Approximate values from a learned model for possibly hypothetical materials

formula & space group & system & method & remark & result \\
\hline
a-(SrO)0.83(Y2O3)0.17 & - & - & ML-r2SCAN with HSE06's shift & a learned potential made the glass; this method failed a lab check & estimated optical band gap Eg from the Tauc plot 4.10 eV \\
rhombohedral KDyS2 (10-14)/cubic InP (100) interface & - & - & ML-r2SCAN+rVV10 with HSE06 band edges & 4f levels left out & valence band discontinuity ΔEv (positive if higher in KDyS2) -1.31 eV \\
La0.5Bi0.5AlO3/SrHfO3 grown on YAl0.5Sc0.5O3(001) & - & - & an ML model of a dielectric-dependent hybrid with spin–orbit coupling & this method failed a lab check & valence band discontinuity ΔEv (positive if higher in La0.5Bi0.5AlO3) 0.59 eV \\
FeGeF6 & R-3 & - & ML-r2SCAN+U & without LO-TO splitting & highest-frequency Γ mode without LO–TO splitting 649 cm^-1 \\
Zn3TeSe2 & Cc & Li on Zn's site, in the growth that favours it most & ML-r2SCAN with HSE06 band edges & further charges may be stable & formation energy ΔEf with the Fermi level at the center of the bandgap 0.05 eV \\
cubic AlAs (100) on top of cubic ZnS (111)A, lattice match 2 & - & - & ML-r2SCAN+rVV10 & this method failed a lab check & work of interfacial separation 2.72 J/m² \\
amorphous Si42Ti34Sc24 oxide & - & - & ML-r²SCAN & a learned potential made the glass & formation energy -3.10 eV atom⁻¹ \\
HfO2 & P42/nmc & Nb on Hf's site & ML-HSE06 & further charges may be stable & E(+1/0) - E_VBM 3.88 eV \\
Mn8FePPt6 & Cmcm & - & ML-r²SCAN & - & heat of formation -0.59 eV atom⁻¹ \\
Sn (100) bonded to BeAl2O4 (101) (olivine type) & - & - & ML-r2SCAN+rVV10 with HSE06 band edges & - & electron barrier height 4.57 eV \\
α-FeSi2 on top of c-BN (001) & - & - & ML-r²SCAN & - & specific interfacial energy 3.09 J/m² \\
Rb2PoF6 & Fm-3m & - & ML-r2SCAN and r2SCAN+rVV10 & - & high-frequency relative permittivity 2.20 \\
PtSnO4 & C2/m & at 300 K & ML-r²SCAN & - & lattice thermal conductivity κl in the absence of isotopic disorder 48 W/(m K) \\
Ti & Im-3m & isolated Ni solute atom & ML-r²SCAN & - & impurity solution energy relative to its pure element -0.16 eV \\
P42/mnm Ti2N(210) on R3m Sb2TeSe2(0001) & - & - & ML-r2SCAN+rVV10 with HSE06 band edges & this method failed a lab check & electron barrier height -0.12 eV \\
a-(Ta2O5)0.64(Ga2O3)0.22(Bi2O3)0.14 & - & - & ML-r2SCAN+rVV10 & a learned potential made the glass & Young's modulus E 83 GPa \\